Read every value below as a machine-learned estimate of what the stated method would give, not as a calculation or measurement. Some random noise has been added.

The neutral-pair binding energy (positive when the pair is more stable than its separate neutral parts) for a defect pair in SiGe, ordered as zinc blende (the real alloy is random) with the S_Ge substitutional defect next to the As_Ge substitutional defect, according to ML-predicted HSE06, is about 0.4 eV.
Note that the ML-predicted HSE06 binding energy (cost of moving the two defects far apart, all species neutral) for SiGe containing the Mg-on-Si substitution and the Mn_Ge substitutional defect as nearest neighbours is 0.4 eV.
The predicted best-site segregation energy for Zn on a host lattice site where Sc5Si3 meets Ge(001) (remark: an idealized interface), using ML-predicted r2SCAN, is -1.24 eV.
The ML-predicted HSE06 prediction for the neutral-state binding energy of H substituting for N and the Ag interstitial in adjacent positions in the β-Si3N4 lattice is about 2.6 eV.
As for interstitial vanadium at the interface that Si(110) forms with Sr5Ge3 (remark: an idealized interface), the segregation energy with ML-predicted r2SCAN comes out at -2.0 eV.
The interfacial segregation energy that ML-predicted r2SCAN assigns to a single As atom replacing Si at the interface that Si(001) forms with Ti3Sb (remark: an idealized interface) is -1.4 eV.
Entry for a pair of adjacent defects in silicon comprising substitutional Ti on the Si site and vanadium at a site normally held by Si: ML-predicted HSE06 pair stabilization energy (energy saved by combining two neutral defects into a neutral complex) = 1.5 eV.
Density functional theory with ML-predicted HSE06 puts the pair binding energy (energy of the isolated neutral defects minus that of the neutral pair) for a pair of adjacent defects in cubic BN comprising one Zr atom in an interstitial position and a single Zn interstitial at 0.4 eV.
Our ML-predicted r2SCAN estimate of the minimum segregation energy (interface minus semiconductor interior, at the most favourable site) for the Ti interstitial at the interface between Ca2N and Si(111) (remark: an idealized interface) is about -0.8 eV.
The ML-predicted HSE06 prediction for the pairing energy (isolated neutral defects minus neutral pair, positive if bound) of SiGe, ordered as zinc blende (the real alloy is random) containing the Au-on-Si substitution and a single Ag interstitial as nearest neighbours is 1.60 eV.
The ML-predicted r2SCAN prediction for the relaxed work of adhesion of Ta(110) on Ti-ended Ti5Si3(0001) (Mn5Si3 structure) with a sheet density of 4.9e14 H atoms per cm² between them (remark: not checked against measurements) is 2.8 J/m².
The solute segregation energy (energy with the dopant at its preferred interface site less that with it in the semiconductor) for a single Au interstitial at the interface of Tl (hcp) on Ge(001) (remark: an idealized interface), according to ML-predicted r2SCAN, is -2.4 eV.
Q: What is the ML-predicted r2SCAN relaxed work of separation for the Re(0001)/ζ-Fe2N-type Mo2C(111) interface after the addition of 1.3e15 atoms/cm² of Cl (remark: not checked against measurements)? A: about 2.0 J/m².
Question: For the TaNi2 (relaxed from COD 1522278)/SiGe(001) heterointerface hosting an extra S atom between lattice sites (remark: an idealized interface), what is the dopant segregation energy (positive if the dopant prefers the semiconductor interior to every interface site) in ML-predicted r2SCAN? Answer: -1.7 eV.
The entry for the complex formed when a single Ru interstitial joins a vacancy whose nearest neighbours include four Se in germanium records the ML-predicted HSE06 trap binding energy (last interstitial only, all species neutral, positive if trapped) as 1.4 eV.
For the Pt2Ge/Si(111) interface with the Cr interstitial (remark: an idealized interface), ML-predicted r2SCAN gives the interface segregation energy as about -1.9 eV.
